# Output of a DFT surrogate (not first-principles results)

ML-r²SCAN and PBEsol run on TaMg₃O₅ (P3̄) finished: static dielectric constant = 18.0
ML-HSE06 run on (011)-oriented SrSbSe₂F surface (P1̄), from the bulk band edges finished: ionization energy = 5.62 eV
ML-HSE06 run on PbSr₂BaTe₄ (Cmmm) finished: estimated band gap = 2.46 eV
ML-r²SCAN with HSE06 band edges run on VNi₃/zinc oxide (0001̄) metal-semiconductor junction (remark: this method failed a lab check) finished: electron barrier = 0.20 eV
ML-r2SCAN run on Ga₂CoNaAs₄ (P4/mmm) finished: phonon-limited resistivity at 300 K = 45.5 μΩ cm
ML-r²SCAN+rVV10 run on K2BeS2 (Ibam) finished: mean electron effective mass = 0.39 m_e
ML-r²SCAN+rVV10 run on Sn₈In₃Rh₉Cs₃ (P6̄m2) finished: formation energy = -0.39 eV/atom
ML-r²SCAN+rVV10 run on (102)-oriented FeCs₂Br₂Cl₂ surface (Pmm2) finished: ionization energy = 4.15 eV
ML-r2SCAN run on AuSc₃O₆ (P2/m) finished: static dielectric constant = 19.2
ML-r2SCAN run on La₃BN₃ (Cmcm) finished: shear modulus = 59 GPa
ML-r²SCAN+rVV10 with HSE06 band edges run on α-In₂Se₃ monolayer (tetrahedral indium down) in contact with niobium (100) (remark: this method failed a lab check) finished: electron barrier = 0.38 eV
ML-r²SCANh run on BaYAgS3 (C2/m) (remark: without LO-TO splitting) finished: highest zone-center phonon frequency = 298 cm-1